Q: What does ML-r2SCAN+rVV10 and r2SCAN give for cubic antiperovskite Sr3PN?
A: The intensity of the strongest infrared line is 3553 km/mol.

Q: What does ML-r2SCAN+U and HSE06 give for VCuY2O8 in F222, #22?
A: The intensity of the strongest infrared line is 2379 km/mol.

Task: estimate the ML-r2SCAN+rVV10 and r2SCAN result for Ca4BaSe5 in C2/m, #12.
Answer: intensity of the strongest infrared line 679 km/mol

Task: estimate the ML-r²SCAN result for Cr2Cs2O7 in C2/c, #15.
Answer: intensity of the strongest infrared line 1311 km/mol

Q: What does ML-r2SCAN+rVV10 and r2SCAN give for Sr3As4Te3 in P2/c, #13?
A: The intensity of the strongest infrared line is 211 km/mol.

Q: What does ML-r2SCAN+rVV10 and r2SCAN give for tungsten dioxydichloride in Pmc2_1, #26?
A: The intensity of the strongest infrared line is 2338 km/mol.

Task: estimate the ML-r2SCAN+U and HSE06 result for SnSbO3F in P-1, #2.
Answer: intensity of the strongest infrared line 877 km/mol

Q: What does ML-PBEsol+U give for MoMgF5 in C2/c, #15?
A: The intensity of the strongest infrared line is 658 km/mol.

Q: What does ML-r2SCAN+rVV10 and PBEsol+U give for GeCS2N3 in P-1, #2?
A: The intensity of the strongest infrared line is 2288 km/mol.

Q: What does ML-r²SCAN give for Ba2O2H2ICl in P3m1, #156?
A: The intensity of the strongest infrared line is 878 km/mol.

Task: estimate the ML-r²SCAN result for orthorhombic cesium tetrahydroaluminate.
Answer: intensity of the strongest infrared line 1018 km/mol

Q: What does ML-r2SCAN+U and HSE06 give for RaNiFeF7 in Cc?
A: The intensity of the strongest infrared line is 378 km/mol.